Machine-learning estimates, not calculations

zincblende silicon carbide, vacancy–P defect pair (VC–PSi)
functional: estimated hybrid DFT (HSE06)
Eb (neutral pair from neutral constituents, > 0 is attractive): 1.38 eV

ferroelectric orthorhombic hafnia, Ti–Hf defect pair (TiHf–HfO)
functional: ML-hybrid DFT (HSE06)
Eb (Fermi level at the host's own trapped hole's level, > 0 is attractive): 0.95 eV